{"formula": "AuAlBi", "sg": "Pmm2", "xc": "ML-r2SCAN+rVV10", "reflectance (dip in reflectance) [%]": 61.5}
{"formula": "SrRh2P4", "sg": "I4/mmm, tetragonal", "xc": "ML-r2SCAN meta-GGA", "reflectance (dip in reflectance) [%]": 33.8}
{"formula": "Mg4AuPt", "sg": "Pcca, orthorhombic", "xc": "ML-r2SCAN meta-GGA", "reflectance (dip in reflectance) [%]": 67.3}
{"formula": "LaAuGa6", "sg": "P4/mmm", "xc": "ML-r2SCAN meta-GGA", "reflectance (dip in reflectance) [%]": 58.1}